{"compound": "tetragonal V3O3Cl2F", "space_group": "I4/m", "method": "ML-r²SCAN+U", "maximum local moment m_max [Bohr magnetons]": 1.55}